Machine-learning estimates for materials that may not exist (not first-principles results).

With ML-r2SCAN+rVV10, we obtain for monoclinic Zr₃LiK₃S₈ [C2, No. 5] a formation energy of -1.8 eV per atom.
With ML-DFT-HSE06, we obtain for orthorhombic Sc₂SeO₆ [Pnnm, No. 58] an electronic permittivity of 3.8.
Calculations on the D8m W₅Si₃(110)/orthorhombic BaZnF₄(110) contact with ML-r2SCAN+rVV10 with HSE06 band edges (remark: this method failed a lab check) yield an electron barrier of 2.5 eV.
With ML-r2SCAN+rVV10 with HSE06 band edges, we obtain for a N atom occupying a Sb lattice site (NSb) in triclinic Sb₂SiSe₇ [P1̄, No. 2] (remark: further charges may be stable) a transition level above valence band (+1/0) of 0.3 eV.
Calculations on a (221̄) slab of monoclinic WGd₂O₆ [P2/c, No. 13] with ML-DFT-r2SCAN yield a surface energy of 1.0 J/m².
Calculations on hexagonal NbLiS₂ [P6₃/mmc, No. 194] with ML-DFT-r2SCAN yield an electronic permittivity by r2SCAN of 12.
With an ML model of a dielectric-dependent hybrid + spin-orbit coupling, we obtain for the β-(Al₀.₁₂₅Ga₀.₈₇₅)₂O₃–β-Al₀.₇₅In₀.₅Ga₀.₇₅O₃ heterointerface, coherently strained to (010)-oriented β-Ga₂O₃ (remark: this method failed a lab check) an electron barrier from the first layer into the second of -0.3 eV.
Calculations on Ba2Ca3Al5Si5 [P-6m2] with ML-DFT-r2SCAN yield a shear modulus of 39 GPa.